Approximate values from a learned model for possibly hypothetical materials (not calculations):

With an ML model of the study of adsorption in HSE06 (starting from r2SCAN's structures), we obtain for the tetragonal Co3Mn3Ta3N10(112) surface (P-4m2) an O adsorption energy (HSE06) of 0.1 eV.